Estimates from a network trained on simulations:

With ML-DFT-r2SCAN, we obtain for NdInO3 in R-3 a Young's modulus of 136 GPa.
Calculations on Pt₃Ga₃Zn₂SrBa₆ in Pm3̄m with ML-DFT-r2SCAN yield a Young's modulus of 43.3 GPa.
Calculations on Zr2AsO2 in I4/mmm with ML-DFT-r2SCAN yield a Young's modulus of 197 GPa.
Calculations on Sc8C3N4 in C2/m with ML-DFT-r2SCAN yield a Young's modulus of 281 GPa.
Calculations on Pt₂ZnK₂O₆ in C2/m with ML-DFT-r2SCAN yield a Young's modulus of 110 GPa.
With ML-DFT-r2SCAN, we obtain for Y3Pu3As2Ru7 in P21/m a Young's modulus of 126 GPa.
Calculations on In₅Zn₂Ag₄Tl₄Cs₅S₂₀ in P1̄ with ML-r2SCAN+rVV10 yield a Young's modulus of 30.6 GPa.
With ML-DFT-r2SCAN, we obtain for MnK₂P₂ in Ibam a Young's modulus of 26.8 GPa.
With ML-DFT-r2SCAN, we obtain for Ga₃Co₄Ge₆Pt₂ in Cmc2₁ a Young's modulus of 179 GPa.
With ML-DFT-r2SCAN, we obtain for Al₂Cu₂PdYZr₂ in P4̄m2 a Young's modulus of 106 GPa.
Calculations on WCa₂O₅ in P2₁2₁2₁ with ML-r2SCAN+U yield a Young's modulus of 138 GPa.
With ML-DFT-r2SCAN, we obtain for Mn2Nb3Al2ZnRh2 in I4mm a Young's modulus of 203 GPa.
Calculations on Ir₅Sc₃ in P4/mmm with ML-DFT-r2SCAN yield a Young's modulus of 245 GPa.
With ML-r2SCAN+rVV10, we obtain for Sc₂YPSe₃ in P2₁/m a Young's modulus of 105 GPa.
Calculations on Hg₂CdMg₂CsAsSe₁₁ in Cc with ML-r2SCAN+rVV10 yield a Young's modulus of 28.6 GPa.
With ML-DFT-r2SCAN, we obtain for Al₇Ti₃Ce₃Ge₂₅S₃ in P3̄1m a Young's modulus of 136 GPa.